Surrogate-model predictions for materials that may not exist (not simulated directly):

Sr2CuRuO6 in P3c1, trigonal by ML-r²SCAN → estimated E_gap 0.0 eV
NaSr2Al8Au3O18 in P4/nmm, tetragonal by ML-r2SCAN+U → estimated E_gap 1.2 eV